Surrogate-model predictions for possibly hypothetical materials:

Crystal	Space group	Case	Functional	Remark	Result
bilayer NbFeTe3	-	-	ML-r2SCAN+rVV10	this method failed a lab check	separation work 0.34 J/m2
(101) ReMn3As4 surface	Pm	-	ML-PBEsol	-	surface energy σ 1.2 J/m2
Ti3Nb8N2	P4mm	-	ML-r²SCAN	-	Drude plasma frequency 4.1 eV
Al2In3Ga5As4P6	I-42d	gallium interstitial, growth conditions giving the lowest defect formation energy	ML-r2SCAN with HSE06 band edges	further charges may be stable	ΔH_f (E_F = E_VBM + E_g/2) 2.9 eV
NiAlGe2	P-3m1	-	ML-r2SCAN, quasi-harmonic to first order	-	mean linear thermal expansion coefficient at 300 K from r2SCAN 13 ×10⁻⁶ K⁻¹
(011) Sr4TcS3O12 surface	Pnma	from the bulk band edges	ML-HSE06	-	ionization potential (IP) 5.6 eV
TlLiO	Pnma	-	ML-HSE06	-	clamped-ion dielectric permittivity ε(∞) 6.6
(001) ScPt2Al4 surface	Pnma	-	ML-r²SCAN	-	WF 4.1 eV